Within ML-r²SCAN, amorphous 37.4Y2O3·40.3ZnO·15.8HfO2·6.5Ga2O3 (remark: a learned potential made the glass) is found to have a static dielectric constant of 17.